{"formula": "ScGa/ZnTe(001)", "xc": "ML-r2SCAN with HSE06 band edges", "remark": "this method failed a lab check", "electron Schottky barrier [eV]": 1.03}
{"formula": "TaPt3/Si(100), with Y segregated at the interface", "xc": "ML-r²SCAN", "specific interfacial energy [J m-2]": -0.11}
{"formula": "Ga9Ag3Zn", "sg": "C2/m", "xc": "ML-r²SCAN", "E_form [eV atom⁻¹]": 0.10}
{"formula": "TaHf2YO8", "sg": "C2/m", "xc": "ML-r²SCAN", "CBM effective mass [mₑ]": 1.68}
{"formula": "Cs2YbFe(CN)6", "sg": "Fm-3m", "case": "(110) surface, from the bulk band edges", "xc": "ML-HSE", "IP [eV]": 5.60}
{"formula": "PbPd2Nd2Ca4Sr", "sg": "Pbcm", "case": "(001) face", "xc": "ML-r²SCAN", "work function [eV]": 2.64}
{"formula": "Pt2Si(100) (ThH2 type)/Sc(0001) interface", "xc": "ML-r2SCAN+rVV10", "remark": "this method failed a lab check", "ideal work of separation [J m-2]": 4.35}
{"formula": "amorphous SiO2/HfO2 stack with an oxide layer whose cations are 75% barium and 25% gallium", "xc": "ML-r²SCAN", "remark": "a learned potential made the glass; this method failed a lab check; the HfO2 is largely crystalline", "change in threshold voltage [V]": -1.064}
{"formula": "Sr2BaO3", "sg": "P-3m1", "xc": "ML-r²SCAN", "remark": "without LO-TO splitting", "highest Γ-point phonon frequency [cm-1]": 427}
{"formula": "ScBO3", "sg": "P-1", "xc": "ML-HSE", "estimated bandgap [eV]": 6.26}
{"formula": "a-La0.6Si0.4O1.7/Si heterojunction", "xc": "ML-r2SCAN with hybrid band edges", "remark": "a learned potential made the glass; this method failed a lab check", "ΔE_c (La0.6Si0.4O1.7 minus Si) [eV]": 2.37}
{"formula": "C12H19BrOZn", "sg": "P-1", "xc": "ML-r2SCAN+rVV10", "CBM effective mass [mₑ]": 4.7}